Estimates for ideal, clean interfaces

Q: What does surrogate r²SCAN+rVV10 give for Ac(100) [Fm-3m] on Co2FeGa(100) [Fm-3m]?
A: The interface separation energy is 2.95 J m-2.

Q: What does surrogate r²SCAN+rVV10 give for Li(100) [Im-3m] on HfO2(100) [Pca21] (remark: this method failed a lab check: work of separation)?
A: The interface separation energy is 1.47 J m-2.